Approximate values from a learned model (not simulated directly)

With ML-r2SCAN+rVV10 shifted to the HSE06 gap, we obtain for monoclinic Cs$_{2}$Se$_{6}$Y$_{2}$Zr (C2/m, no. 12) an onset of direct absorption at 10 per μm of 3.01 eV. With ML-r2SCAN+rVV10 shifted to the HSE06 gap, we obtain for Sr2YAgTe4 (P2/m) an onset of direct absorption at 10 per μm of 2.89 eV. With ML-r2SCAN+rVV10 shifted to the HSE06 gap, we obtain for MgTl2SiP4 (I-42m) an onset of direct absorption at 10 per μm of 2.33 eV. Calculations on triclinic H$_{10}$Mn$_{11}$N$_{2}$Te$_{5}$ (P$\bar{1}$, no. 2) with ML-r2SCAN+rVV10 shifted to the HSE06 gap yield an onset of direct absorption at 10 per μm of 1.98 eV. With ML-r2SCAN+rVV10 shifted to the HSE06 gap, we obtain for monoclinic C$_{10}$FK$_{10}$N$_{3}$O$_{2}$S (Cc, no. 9) an onset of direct absorption at 10 per μm of 4.51 eV. With ML-r2SCAN+rVV10 shifted to the HSE06 gap, we obtain for monoclinic F$_{14}$O$_{6}$Te$_{7}$ (C2, no. 5) an onset of direct absorption at 10 per μm of 5.56 eV. Calculations on monoclinic C$_{8}$H$_{17}$N$_{3}$O$_{4}$S$_{2}$ (P2$_{1}$, no. 4) with ML-r2SCAN+rVV10 shifted to the HSE06 gap yield an onset of direct absorption at 10 per μm of 5.80 eV. Calculations on orthorhombic Ba$_{2}$MgN$_{4}$W (Pmmn, no. 59) with ML-r2SCAN shifted to the HSE06 gap yield an onset of direct absorption at 10 per μm of 3.59 eV. With ML-r2SCAN+U shifted to the HSE06 gap, we obtain for Li₂CeCrAgBr₇Cl₂ (Cm) an onset of direct absorption at 10 per μm of 4.04 eV. With ML-r2SCAN shifted to the HSE06 gap, we obtain for cubic Ag$_{4}$BaF$_{12}$Zn$_{3}$ (Im$\bar{3}$, no. 204) an onset of direct absorption at 10 per μm of 6.27 eV. With ML-r2SCAN shifted to the HSE06 gap, we obtain for trigonal AgAlO$_{8}$Te$_{2}$ (P$\bar{3}$, no. 147) an onset of direct absorption at 10 per μm of 4.95 eV. With ML-r2SCAN shifted to the HSE06 gap, we obtain for tetragonal As$_{2}$Be$_{3}$P$_{4}$ (P4$_{1}$2$_{1}$2, no. 92) an onset of direct absorption at 10 per μm of 2.72 eV.